Machine-learning estimates, not calculations

I4/mcm Co2B(211)/R-3m Y2C(10-14)
functional: ML-r2SCAN+rVV10
work of separation: 3.5 J/m²

CuZn(110) on Li2CO3(001)
functional: ML-r2SCAN+rVV10
remark: this method failed a lab check: a work of adhesion's change between two substrates
work of separation: 0.4 J/m²